A fitted model's guesses for possibly hypothetical materials

Compound & Method & Spacing [Å] \\
\hline
Ir (111) deposited on HfGeO₄ (112) (scheelite structure) & ML-r²SCAN+rVV10 & 1.9 \\
Ag (001) deposited on NaTaO₃ (120) (orthorhombic perovskite structure) & ML-r²SCAN+rVV10 & 2.0 \\
Mo(110) on Ti2N(101) (anti-rutile structure) & ML-r²SCAN+rVV10 & 1.9 \\
Ir (111) deposited on MoO₂ (010) (tugarinovite structure) & ML-r²SCAN+rVV10 & 1.9 \\
Ir (111) deposited on Sr-terminated SrMoO₃ (001) (cubic perovskite structure) & ML-r²SCAN+rVV10 & 3.0 \\
Ir (001) deposited on Al-terminated Ti₃AlC₂ (0001) (312 MAX structure) & ML-r²SCAN+rVV10 & 1.9 \\
Cd (0001) deposited on C-terminated Ti₃AlC (001) (antiperovskite structure) & ML-r²SCAN+rVV10 & 2.3 \\
Mg (0001) deposited on ThO₂ (110) (fluorite structure) & ML-r²SCAN+rVV10 & 2.6 \\
Ir (111) deposited on Al-terminated Ti₂AlN (0001) (211 MAX structure) & ML-r²SCAN+rVV10 & 2.1 \\
Mo (110) deposited on VN (110) (rock salt structure) & ML-r²SCAN+rVV10 & 1.7 \\
Co(0001) on V2C(111) (ζ-Fe2N structure) & ML-r²SCAN+rVV10 & 1.4 \\
Tl(0001) on In2O3(0001) (corundum structure) & ML-r²SCAN+rVV10 & 2.1 \\
Fe (110) deposited on Mo-terminated Mo₃Si (110) (A15 structure) & ML-r²SCAN+rVV10 & 1.7 \\
Ni (111) deposited on NiSi (011) (MnP structure) & ML-r²SCAN+rVV10 & 1.6 \\
CuZn(110) on LaOBr(001) (matlockite structure) & ML-r²SCAN+rVV10 & 3.3 \\
NiAl (110) deposited on RhSi (001) (FeSi structure) & ML-r²SCAN+rVV10 & 1.9 \\